ML estimates for materials that may not exist:

ML-r2SCAN0 run on La7ScAl8O24 [Pm-3m] finished: static relative permittivity = 27.3
an ML model of the study of a defect (r2SCAN, against HSE06's band edges) run on Ca2SnTe3 [P-3m1], H_i (remark: further charges may be stable) finished: energy of formation of the defect with the Fermi energy at the gap centre, in the growth limit that favours it = 1.62 eV
ML-HSE06 run on FeTe2 (iron ditelluride) [Pnnm], (100) slab, from the bulk band edges finished: VBM depth below vacuum = 5.03 eV
ML-r2SCAN run on V5C2 [I4_1/a] finished: enthalpy of formation = -0.47 eV atom⁻¹
ML-r2SCAN+rVV10 with HSE06 band edges run on HfSe2 monolayer contacted by Ti3C2Cl2 (remark: this method failed a lab check) finished: E_c − E_F at the interface = 0.23 eV
ML-r2SCAN run on amorphous Mg44Si41Sr15 oxide (remark: a learned potential made the glass) finished: ε(0) = 8.3
ML-r2SCAN with HSE06 band edges run on ZrOs on β-Ga2O3(100) (remark: this method failed a lab check) finished: E_c − E_F at the interface = 0.10 eV
ML-r2SCAN+rVV10 run on H18C15IClO [P-4] finished: effective mass of holes = 10.1 m₀
ML-HSE06 with spin-orbit coupling where it matters, over all directions run on PbSe2O6 [P63/mcm] finished: m_e* = 0.67 m₀
ML-r2SCAN run on BaZn3O4 [Cmc2_1] finished: effective mass of holes = 2.44 m₀
ML-r2SCAN on a learned potential's paths run on AuSi [P63/mmc], Au migration by the interstitial mechanism, path: the easiest finished: diffusion barrier = 0.29 eV
ML-r2SCAN run on Hf4MnZn2Ge2Ir4 [P4mm] finished: Drude plasma frequency = 2.48 eV
ML-r2SCAN run on Zr3B4N [R-3m], (01-18) slab finished: E_surf = 2.50 J m⁻²
ML-r2SCAN+rVV10 run on C26H30N12O8 [P-1] finished: predicted band gap = 2.49 eV
ML-HSE06 + spin-orbit coupling run on InAs/In0.0625Al0.9375As0.5Sb0.5 on GaSb(001) (remark: this method failed a lab check) finished: conduction band offset of In0.0625Al0.9375As0.5Sb0.5 with respect to InAs = 1.12 eV
ML-r2SCAN run on Ti (titanium) [P6_3/mmc], sulfur dissolved at low concentration finished: solution energy E_sol (elemental solute reference) = -1.33 eV